Estimates, from a fitted model

Columns: ML-estimated electron effective mass [m₀]; ML-estimated bulk modulus K [GPa]; ML-estimated band gap [electronvolts]; ML-estimated dielectric constant
RbK2As: 0.15, 16.4, 0.85, 13.5
Cd1.15In1.7Sn0.135Ti0.015O4: 0.22, 156, 3.19, 13.3
Pb0.97Eu0.03Te: 0.060, 40.9, 0.37, 350
MgAg0.95P0.03Sb0.97: 0.36, 54, 0.45, 27.1
NdTeBr: 0.66, 36.0, 1.80, 13.9
Zr4In2Te3Pb2Se10: 0.55, 33.4, 0.90, 36.3
Ca3Al9In4P15: 0.51, 71, 1.86, 12.9
Fd-3m Cd1.15In1.7Sn0.15Se1.6O2.4: 0.15, 93, 1.84, 13.6
Zn7P10: 0.46, 78, 1.62, 15.1
chalcopyrite BeGeAs2: 0.35, 78, 1.44, 11.9
Ca3Ag9Sb5: 0.22, 57, 0.37, 20.1
Sc0.055Cd1.45In1.045Sn0.45O4: 0.20, 158, 2.95, 15.3
Tl11As5Se9S4: 0.32, 19.9, 1.39, 28.7
SrZnC2O6: 0.9, 86, 5.78, 8.7
InAs0.21Sb0.79: 0.016, 49.5, 0.13, 16.3
ScZn2GaO5: 0.37, 165, 4.01, 11.3
La3Be2Si2As4P3: 0.40, 80, 0.72, 19.4
FeC4Br2O3.95Se0.05: 6.3, 9.9, 3.36, 4.21
KZrBiTeF6: 1.3, 31.3, 2.18, 17.1
Sn0.997Se0.8S0.2: 0.20, 34.5, 0.90, 33.7
RbIn7Se11: 0.18, 27.2, 1.77, 12.0
HoTeBr: 0.68, 24.7, 2.07, 11.1
Cd2Si: 0.15, 63, 0.51, 22.8
LiSe: 0.44, 27.5, 1.48, 11.8
CaPr2Se4: 0.55, 62, 1.99, 19.5
Rb3TbHgBr8: 0.47, 15.8, 3.19, 8.9
Ti0.885Ga0.13S2: 0.61, 57, 0.61, 45.4
Tm2Ga5AgS11: 0.68, 59, 2.60, 12.5
Zn0.91Cd0.09Se: 0.14, 63, 2.54, 9.0